- amorphous Ge-Al-Sr-O-N (cation ratio Ge:Al:Sr = 53:38:9, N/(N+O) = 0.15): ML-DFT-r2SCAN (remark: a learned potential made the glass) estimated band gap including tail states 3.11 eV
- amorphous SiAlOx (Si:Al = 69:31): ML-DFT-HSE06 (remark: a learned potential made the glass) estimated band gap including tail states 5.94 eV
- amorphous Si-Y-Sc-O-N (cation ratio Si:Y:Sc = 60:36:4, N/(N+O) = 0.28): ML-DFT-r2SCAN (remark: a learned potential made the glass) estimated band gap including tail states 3.60 eV
- amorphous Si-Y-O-N (cation ratio Si:Y = 66:34, N/(N+O) = 0.2): ML-DFT-r2SCAN (remark: a learned potential made the glass) estimated band gap including tail states 3.81 eV
- amorphous Si–As–Te (14 at.% Si, 43 at.% As and 43 at.% Te): ML-DFT-HSE06 (remark: a learned potential made the glass) estimated Eg (without band tails) 1.55 eV
- amorphous Ge–Se–S (23 at.% Ge, 15 at.% Se and 62 at.% S): ML-DFT-HSE06 (remark: a learned potential made the glass) estimated Eg (without band tails) 3.01 eV
- amorphous Si–Sb–S (14 at.% Si, 50 at.% Sb and 36 at.% S): ML-r2SCAN+D3 (remark: a learned potential made the glass) estimated Eg (without band tails) 1.38 eV
- amorphous As–Te–Se (21 at.% As, 11 at.% Te and 68 at.% Se): ML-r2SCAN+D3 (remark: a learned potential made the glass) estimated Eg (without band tails) 1.42 eV
- amorphous Ge39Sb7Se54: ML-r2SCAN+D3 (remark: a learned potential made the glass) estimated Eg (without band tails) 1.51 eV
- amorphous scandium aluminum oxide (Al/(Sc+Al) = 0.27): ML-DFT-HSE06 (remark: a learned potential made the glass) estimated band gap including tail states 5.14 eV
- amorphous Ga–Si–Se–S (7 at.% Ga, 15 at.% Si, 50 at.% Se and 28 at.% S): ML-DFT-HSE06 (remark: a learned potential made the glass) estimated Eg (without band tails) 2.49 eV
- amorphous Si–As–Sb–Te (3 at.% Si, 21 at.% As, 14 at.% Sb and 62 at.% Te): ML-DFT-HSE06 (remark: a learned potential made the glass) estimated Eg (without band tails) 1.27 eV
- amorphous Si–Te–Se–S (17 at.% Si, 51 at.% Te, 22 at.% Se and 10 at.% S): ML-DFT-HSE06 (remark: a learned potential made the glass) estimated Eg (without band tails) 1.72 eV
- amorphous Te–Se (17 at.% Te and 83 at.% Se): ML-DFT-HSE06 (remark: a learned potential made the glass) estimated Eg (without band tails) 1.80 eV
- amorphous Ge–Sb–Se (15 at.% Ge, 16 at.% Sb and 69 at.% Se): ML-r2SCAN+D3 (remark: a learned potential made the glass) estimated Eg (without band tails) 1.58 eV
- amorphous Si–As–Sb–Te–S (11 at.% Si, 12 at.% As, 13 at.% Sb, 49 at.% Te and 15 at.% S): ML-r2SCAN+D3 (remark: a learned potential made the glass) estimated Eg (without band tails) 1.26 eV
- amorphous Ge–Sb–S (17 at.% Ge, 12 at.% Sb and 71 at.% S): ML-DFT-HSE06 (remark: a learned potential made the glass) estimated Eg (without band tails) 2.76 eV
- amorphous Ga–Si–Te–Se (4 at.% Ga, 26 at.% Si, 61 at.% Te and 9 at.% Se): ML-r2SCAN+D3 (remark: a learned potential made the glass) estimated Eg (without band tails) 1.32 eV
- amorphous SiTaYOx (Si:Ta:Y = 54:33:13): ML-DFT-r2SCAN (remark: a learned potential made the glass) estimated band gap including tail states 4.00 eV
- amorphous Si48Al40La12 oxide: ML-DFT-r2SCAN (remark: a learned potential made the glass) estimated band gap including tail states 4.29 eV
- amorphous LaYSiTiOx (La:Y:Si:Ti = 48:44:5:3): ML-DFT-r2SCAN (remark: a learned potential made the glass) estimated band gap including tail states 3.84 eV
- amorphous AlSiLaOx (Al:Si:La = 46:38:16): ML-DFT-r2SCAN (remark: a learned potential made the glass) estimated band gap including tail states 4.29 eV
- amorphous Ga–As–Te–Se (7 at.% Ga, 47 at.% As, 14 at.% Te and 32 at.% Se): ML-DFT-HSE06 (remark: a learned potential made the glass) estimated Eg (without band tails) 1.75 eV
- amorphous Ge39Ga17S44: ML-DFT-HSE06 (remark: a learned potential made the glass) estimated Eg (without band tails) 1.96 eV
- amorphous Sb53Mg47 oxide: ML-DFT-r2SCAN (remark: a learned potential made the glass) estimated band gap including tail states 2.84 eV
- amorphous Sb60Ga10Si2Se18S10: ML-r2SCAN+D3 (remark: a learned potential made the glass) estimated Eg (without band tails) 1.13 eV
- amorphous Al48Si27Rh25 oxide: ML-DFT-HSE06 (remark: a learned potential made the glass) estimated band gap including tail states 4.40 eV
- amorphous SrSiYOx (Sr:Si:Y = 53:40:7): ML-DFT-r2SCAN (remark: a learned potential made the glass) estimated band gap including tail states 4.12 eV
- amorphous Ga–Te–Se (34 at.% Ga, 32 at.% Te and 34 at.% Se): ML-r2SCAN+D3 (remark: a learned potential made the glass) estimated Eg (without band tails) 1.43 eV
- amorphous As–Sb–Se (27 at.% As, 21 at.% Sb and 52 at.% Se): ML-r2SCAN+D3 (remark: a learned potential made the glass) estimated Eg (without band tails) 1.51 eV
- amorphous Si–Te–Se (22 at.% Si, 52 at.% Te and 26 at.% Se): ML-DFT-HSE06 (remark: a learned potential made the glass) estimated Eg (without band tails) 1.79 eV
- amorphous Ge25As6Sb3S48Se18: ML-DFT-HSE06 (remark: a learned potential made the glass) estimated Eg (without band tails) 2.75 eV